Within ML-r²SCAN+rVV10 with HSE06 band edges, an Ag(001) coating on K-terminated KMgF3(001) is found to have a Schottky barrier to the conduction band of 5.30 eV.
A v_F center in SrPF7 [P21/m, no. 11] was studied in ML-r²SCAN with HSE06 band edges (remark: further charges may be stable), where its trap level E_t − E_v (+1/0) equals 5.57 eV.
Within ML-DFT (r2SCAN), Nb7CrB5 [I41md] is found to have a room-temperature resistivity of 30.6 micro-ohm cm.
Within ML-DFT (r2SCAN), HfIr3 in contact with AlGaAs2(001) is found to have an interfacial energy of 0.73 J/m2.
Within ML-r²SCAN+rVV10, Zn2CuSn14As7Pd4 [P4/mmm, no. 123] is found to have a predicted band-gap energy of 0.00 eV.
Within ML-DFT (r2SCAN), MgAu on amorphous Al2O3 with 4.5 O/nm² between them (remark: a learned potential made the glass; this method failed a lab check) is found to have an effective work function of 4.38 eV.
Within ML-DFT (r2SCAN), Cu and Mn on each other's sites in Mn2CuAl3 [Cmmm] (charge: 0) is found to have a ΔE for site exchange of a nearby atom pair of 0.15 eV.
the Zn0.1875Mg0.8125S0.5625Se0.4375/MgS heterojunction (substrate: ZnSe(001)) was studied in ML-HSE06 + SOC (remark: this method failed a lab check), where its conduction-band offset (MgS minus Zn0.1875Mg0.8125S0.5625Se0.4375) equals 0.23 eV.